Surrogate-model predictions

- Fd-3m Ge(110) on Pnma LaScO3(100): ML-estimated r²SCAN+rVV10 W_sep 1.39 J/m2
- I4/mmm MoSi2(110) on R-3m Bi2Te2Se(0001): ML-estimated r²SCAN+rVV10 (remark: this method failed a lab check: work of separation) W_sep 1.37 J/m2
- tetragonal Nd2O2Te(103)/tetragonal Bi2O2Se(103) junction: ML-estimated r²SCAN+rVV10 W_sep 1.33 J/m2
- cubic LaPd3(100)/tetragonal Ti4O5(001) junction: ML-estimated r²SCAN+rVV10 W_sep 2.48 J/m2
- perovskite Ti3AlN(111)/1T-PdTe2(0001) junction: ML-estimated r²SCAN+rVV10 W_sep 2.35 J/m2
- tetragonal HfSiS(001)/hexagonal CaIn2P2(0001) junction: ML-estimated r²SCAN+rVV10 (remark: this method failed a lab check: work of separation) W_sep 0.92 J/m2
- orthorhombic PdSi(011)/fcc Pd(111) junction: ML-estimated r²SCAN+rVV10 W_sep 3.77 J/m2
- cubic HoTl(110)/cubic BN(110) junction: ML-estimated r²SCAN+rVV10 (remark: this method failed a lab check: work of separation) W_sep 1.61 J/m2
- bcc Li(110)/tetragonal CoPt(100) junction: ML-estimated r²SCAN+rVV10 W_sep 3.65 J/m2
- orthorhombic PtSi(101)/cubic HfRu(100) junction: ML-estimated r²SCAN+rVV10 W_sep 4.41 J/m2
- TiSi2(001) [Cmcm]/cubic LiBr(100) junction: ML-estimated r²SCAN+rVV10 (remark: this method failed a lab check: work of separation) W_sep 0.29 J/m2
- Pb(111) in contact with AlF3(10−10): ML-estimated r²SCAN+rVV10 (remark: this method failed a lab check: a work of adhesion's change between two substrates) W_sep 0.22 J/m2
- cubic TiNiSn(110)/PbFCl-type CaHBr(001) junction: ML-estimated r²SCAN+rVV10 W_sep 0.27 J/m2
- P63/mmc Be(10-10) on Fm-3m Cs2TeBr6(111): ML-estimated r²SCAN+rVV10 (remark: this method failed a lab check: work of separation) W_sep 0.59 J/m2
- B2 ErMg(110)/orthorhombic K2PtS2(011) junction: ML-estimated r²SCAN+rVV10 (remark: this method failed a lab check: work of separation) W_sep 0.77 J/m2
- Fm-3m ThGe(100) on Fm-3m CoO(100): ML-estimated r²SCAN+rVV10 (remark: this method failed a lab check: work of separation) W_sep 1.28 J/m2
- hexagonal YCu5(0001)/cubic BaF2(110) junction: ML-estimated r²SCAN+rVV10 (remark: this method failed a lab check: work of separation) W_sep 1.06 J/m2
- F-43m NiMnSb(100) on P63/mmc Be(0001): ML-estimated r²SCAN+rVV10 W_sep 3.03 J/m2
- tetragonal CoPt(001)/trigonal Ge2Sb2Te5(0001) junction: ML-estimated r²SCAN+rVV10 (remark: this method failed a lab check: work of separation) W_sep 1.92 J/m2
- trigonal BaMg2As2(0001)/rhombohedral LaCuO2(11-20) junction: ML-estimated r²SCAN+rVV10 W_sep 0.93 J/m2
- trigonal Ta2C(0001)/orthorhombic RbO(011) junction: ML-estimated r²SCAN+rVV10 (remark: this method failed a lab check: work of separation) W_sep 0.47 J/m2
- MAX-phase Zr2InN(10-10)/orthorhombic Fe3Al2Si4(010) junction: ML-estimated r²SCAN+rVV10 W_sep 1.94 J/m2
- cubic LiZn(100)/trigonal MgI2(0001) junction: ML-estimated r²SCAN+rVV10 (remark: this method failed a lab check: work of separation) W_sep 0.21 J/m2
- tetragonal MoO2(101)/rhombohedral AgScO2(0001) junction: ML-estimated r²SCAN+rVV10 (remark: this method failed a lab check: work of separation) W_sep 1.21 J/m2